* Co3(BiO3)2 [Pnnm, #58], absolute temperature 300 K: ML-r²SCAN+U median group velocity of heat-carrying phonons 1.92 km s⁻¹
* FeAlSnO5 [Cmc2_1, #36], absolute temperature 300 K: ML-r²SCAN+U median group velocity of heat-carrying phonons 3.75 km s⁻¹
* LuHfGaSnO7 [P2, #3], absolute temperature 300 K: ML-DFT (r2SCAN) median group velocity of heat-carrying phonons 2.80 km s⁻¹
* ZnCoMnF6 [P4_2nm, #102], absolute temperature 300 K: ML-r²SCAN+U median group velocity of heat-carrying phonons 2.65 km s⁻¹